{"compound": "CaBeZr₂N₄", "space_group": "Cmcm, #63", "method": "ML-r2SCAN", "E(VB) − E(VB−1) [eV]": 0.01}
{"compound": "Ca₈Pa₂ReN₁₁", "space_group": "C2/c, #15", "method": "ML-r2SCAN", "E(VB) − E(VB−1) [eV]": 0.00}
{"compound": "Rb3InAsP", "space_group": "Cc", "method": "ML-r2SCAN+rVV10", "E(VB) − E(VB−1) [eV]": 0.03}
{"compound": "InIrSe₃", "space_group": "C2/m, #12", "method": "ML-r2SCAN+rVV10", "E(VB) − E(VB−1) [eV]": 0.42}
{"compound": "AuAsPSe₃", "space_group": "P1̄, #2", "method": "ML-r2SCAN+rVV10", "E(VB) − E(VB−1) [eV]": 0.19}
{"compound": "HfSi₄SnO₁₂", "space_group": "C2, #5", "method": "ML-r2SCAN", "E(VB) − E(VB−1) [eV]": 0.02}
{"compound": "RbCaI₃", "space_group": "Cmcm, #63", "method": "ML-r2SCAN+rVV10", "E(VB) − E(VB−1) [eV]": 0.01}
{"compound": "Ag₂ScAlS₄", "space_group": "I4̄, #82", "method": "ML-r2SCAN+rVV10", "E(VB) − E(VB−1) [eV]": 0.12}
{"compound": "C13H10Cl2N2O", "space_group": "C2/c", "method": "ML-r2SCAN+rVV10", "E(VB) − E(VB−1) [eV]": 0.00}
{"compound": "Rb₂HgBr₃H", "space_group": "Immm, #71", "method": "ML-r2SCAN+rVV10", "E(VB) − E(VB−1) [eV]": 0.66}
{"compound": "Ra3Ca3Sb4As2", "space_group": "P-62m", "method": "ML-r2SCAN+rVV10", "E(VB) − E(VB−1) [eV]": 0.00}
{"compound": "Cs₃Na₃H₄O", "space_group": "C2/c, #15", "method": "ML-r2SCAN", "E(VB) − E(VB−1) [eV]": 0.00}
{"compound": "Na7AgSi8O8N8", "space_group": "P1", "method": "ML-r2SCAN+rVV10", "E(VB) − E(VB−1) [eV]": 0.50}
{"compound": "SrSbF₅", "space_group": "Pbcm, #57", "method": "ML-r2SCAN", "E(VB) − E(VB−1) [eV]": 0.00}
{"compound": "Ba₂Re₆Se₁₁", "space_group": "R3̄c, #167", "method": "ML-r2SCAN", "E(VB) − E(VB−1) [eV]": 0.00}
{"compound": "C₅H₅Ag₂Cl₂NSe", "space_group": "P2₁/c, #14", "method": "ML-r2SCAN+rVV10", "E(VB) − E(VB−1) [eV]": 0.00}
{"compound": "Zn₂Si₂GeTe₈", "space_group": "C2/c, #15", "method": "ML-r2SCAN+rVV10", "E(VB) − E(VB−1) [eV]": 0.01}
{"compound": "Cs6Ga3Br2Cl9", "space_group": "P-1", "method": "ML-r2SCAN+rVV10", "E(VB) − E(VB−1) [eV]": 0.06}
{"compound": "Cs₉Al₂BAs₃P₃", "space_group": "I4/mmm, #139", "method": "ML-r2SCAN+rVV10", "E(VB) − E(VB−1) [eV]": 0.01}
{"compound": "ordered Mg₁.₅Zn₀.₅GeO₄", "space_group": "P4/nmm, #129", "method": "ML-r2SCAN", "E(VB) − E(VB−1) [eV]": 0.00}
{"compound": "ordered Sr₀.₅Ca₀.₅H₂", "space_group": "Cmc2₁, #36", "method": "ML-r2SCAN", "E(VB) − E(VB−1) [eV]": 0.47}
{"compound": "MgGa₄SnO₇", "space_group": "R3m, #160", "method": "ML-r2SCAN", "E(VB) − E(VB−1) [eV]": 0.50}
{"compound": "Ca2PaGa2Br6Cl8", "space_group": "P4/mbm", "method": "ML-r2SCAN+rVV10", "E(VB) − E(VB−1) [eV]": 1.04}
{"compound": "K₂RbSiF₇", "space_group": "P3̄m1, #164", "method": "ML-r2SCAN", "E(VB) − E(VB−1) [eV]": 0.00}